Values estimated by a neural network (not simulated directly)

Q: What does an ML model of a dielectric-dependent hybrid + SOC give for a β-Al1.5In0.5O3/β-Al1.25Ga0.75O3 heterostructure, pseudomorphic on β-Ga2O3(010) (remark: this method failed a lab check)?
A: The hole barrier from the first layer into the second is -0.2 eV.

Q: What does an ML model of a dielectric-dependent hybrid + SOC give for a β-In0.25Ga1.75O3/β-Al1.25In0.5Ga0.25O3 heterostructure, pseudomorphic on β-Al1.5In0.5O3(010) (remark: this method failed a lab check)?
A: The hole barrier from the first layer into the second is 0.1 eV.

Task: estimate the ML model of a dielectric-dependent hybrid + SOC result for β-Al1.5In0.5O3/β-Ga2O3 on β-Al1.25Ga0.75O3(010) (remark: this method failed a lab check).
Answer: hole barrier from the first layer into the second -0.2 eV

Task: estimate the ML model of a dielectric-dependent hybrid + SOC result for β-In0.25Ga1.75O3/β-Al1.25Ga0.75O3 on β-AlIn0.5Ga0.5O3(010) (remark: this method failed a lab check).
Answer: hole barrier from the first layer into the second 0.0 eV

Task: estimate the ML model of a dielectric-dependent hybrid + SOC result for a KTaO3/NaSbO3 heterostructure, pseudomorphic on KTaO3(001) (remark: this method failed a lab check).
Answer: hole barrier from the first layer into the second 0.3 eV

Q: What does an ML model of a dielectric-dependent hybrid + SOC give for a CaZr0.5Hf0.5O3/PbTiO3 heterostructure, pseudomorphic on LaAl0.25Sc0.75O3(001) (remark: this method failed a lab check)?
A: The hole barrier from the first layer into the second is -1.6 eV.

Task: estimate the ML model of a dielectric-dependent hybrid + SOC result for a SrSnO3/K0.5Ag0.5SbO3 heterostructure, pseudomorphic on KNbO3(001) (remark: this method failed a lab check).
Answer: hole barrier from the first layer into the second -1.1 eV

Q: What does an ML model of a dielectric-dependent hybrid + SOC give for a β-Al0.5In0.25Ga1.25O3/β-AlGaO3 heterostructure, pseudomorphic on β-AlGaO3(001) (remark: this method failed a lab check)?
A: The hole barrier from the first layer into the second is 0.2 eV.